Y4Th3Te12 [Cm] | ML-DFT-r2SCAN | effective mass (holes) 0.8 m0